# Properties predicted by machine learning (not first-principles results)

Sb(0001) on AlF3(10−10) (rhombohedral trifluoride structure) was studied in ML-r2SCAN+rVV10 (remark: this method failed a lab check), where its work of separation (WoS) equals 0.2 J/m2.
Sn(100)/TiAl-terminated Ti3AlC(111) was studied in ML-r2SCAN+rVV10 (remark: this method failed a lab check), where its work of separation (WoS) equals 2.8 J/m2.
Within ML-r2SCAN+rVV10, Ni(001)/Ta2C(01−11) (remark: this method failed a lab check) is found to have a work of separation (WoS) of 4.5 J/m2.
Within ML-r2SCAN+rVV10, Pb(001) on BeO(11−20) (wurtzite structure) (remark: this method failed a lab check) is found to have a work of separation (WoS) of 0.3 J/m2.
Within ML-r2SCAN+rVV10, Ru(0001)/W2C(111) (remark: this method failed a lab check) is found to have a work of separation (WoS) of 4.4 J/m2.
Within ML-r2SCAN+rVV10, Ni(001)/B-terminated ZrB2(0001) (remark: this method failed a lab check) is found to have a work of separation (WoS) of 5.6 J/m2.
Rh(111)/SnO2(101) was studied in ML-r2SCAN+rVV10 (remark: this method failed a lab check), where its work of separation (WoS) equals 2.1 J/m2.
Within ML-r2SCAN+rVV10, Ti(0001)/Pt2Si(101) (remark: this method failed a lab check) is found to have a work of separation (WoS) of 4.4 J/m2.
Within ML-r2SCAN+rVV10, TiN(001)/Na2O(110) (remark: this method failed a lab check) is found to have a work of separation (WoS) of 1.2 J/m2.
Within ML-r2SCAN+rVV10, Ni(001)/NiGe(011) (remark: this method failed a lab check) is found to have a work of separation (WoS) of 3.3 J/m2.
Within ML-r2SCAN+rVV10, TiAl(101)/Sc2O3(110) (remark: this method failed a lab check) is found to have a work of separation (WoS) of 1.5 J/m2.
Rh(111)/HfGeO4(112) was studied in ML-r2SCAN+rVV10 (remark: this method failed a lab check), where its work of separation (WoS) equals 1.9 J/m2.
Within ML-r2SCAN+rVV10, Ga(010)/YPO4(100) (remark: this method failed a lab check) is found to have a work of separation (WoS) of 0.6 J/m2.
Within ML-r2SCAN+rVV10, Ni(001) on WSi2(001) (molybdenum disilicide structure) (remark: this method failed a lab check) is found to have a work of separation (WoS) of 4.8 J/m2.
Within ML-r2SCAN+rVV10, In(101)/MoB(112) (remark: this method failed a lab check) is found to have a work of separation (WoS) of 2.1 J/m2.
Ti(0001) on Li2CO3(001) (zabuyelite structure) was studied in ML-r2SCAN+rVV10 (remark: this method failed a lab check), where its work of separation (WoS) equals 1.1 J/m2.
Na(110)/KTaO3(110) was studied in ML-r2SCAN+rVV10 (remark: this method failed a lab check), where its work of separation (WoS) equals 0.9 J/m2.
NiAl(110)/CaO(001) was studied in ML-r2SCAN+rVV10 (remark: this method failed a lab check), where its work of separation (WoS) equals 1.0 J/m2.
Within ML-r2SCAN+rVV10, Ni(111) on MgCO3(10−14) (calcite structure) (remark: this method failed a lab check) is found to have a work of separation (WoS) of 0.6 J/m2.
Ba(110)/HfGeO4(001) was studied in ML-r2SCAN+rVV10 (remark: this method failed a lab check), where its work of separation (WoS) equals 1.6 J/m2.
Y(0001) on TiO2-ended SrTiO3(001) (cubic perovskite structure) was studied in ML-r2SCAN+rVV10 (remark: this method failed a lab check), where its work of separation (WoS) equals 3.0 J/m2.
Re(0001)/Al-terminated Ti2AlN(0001) was studied in ML-r2SCAN+rVV10 (remark: this method failed a lab check), where its work of separation (WoS) equals 4.3 J/m2.
Within ML-r2SCAN+rVV10, Fe(110) on Sb2O3(100) (valentinite structure) (remark: this method failed a lab check) is found to have a work of separation (WoS) of 0.9 J/m2.
Cu(001)/YB6(111) was studied in ML-r2SCAN+rVV10 (remark: this method failed a lab check), where its work of separation (WoS) equals 2.2 J/m2.
Within ML-r2SCAN+rVV10, Rh(001) on MgSiN2(100) (β-NaFeO2 structure) (remark: this method failed a lab check) is found to have a work of separation (WoS) of 2.8 J/m2.
Within ML-r2SCAN+rVV10, Li(110)/β-gallia-type Ga2O3(100) (remark: this method failed a lab check) is found to have a work of separation (WoS) of 1.4 J/m2.
Rh(001)/C-terminated Ti3AlC(111) was studied in ML-r2SCAN+rVV10 (remark: this method failed a lab check), where its work of separation (WoS) equals 5.7 J/m2.
Nb(110)/WO3(−101) was studied in ML-r2SCAN+rVV10 (remark: this method failed a lab check), where its work of separation (WoS) equals 2.4 J/m2.
Sr(001) on TaSi2(10−11) (C40 structure) was studied in ML-r2SCAN+rVV10 (remark: this method failed a lab check), where its work of separation (WoS) equals 1.8 J/m2.
Al(001)/MoB2(01−12) was studied in ML-r2SCAN+rVV10 (remark: this method failed a lab check), where its work of separation (WoS) equals 3.2 J/m2.
Cu3Au(111)/Si2N2O(010) was studied in ML-r2SCAN+rVV10 (remark: this method failed a lab check), where its work of separation (WoS) equals 1.7 J/m2.
Within ML-r2SCAN+rVV10, K(110)/NiGe(210) (remark: this method failed a lab check) is found to have a work of separation (WoS) of 1.2 J/m2.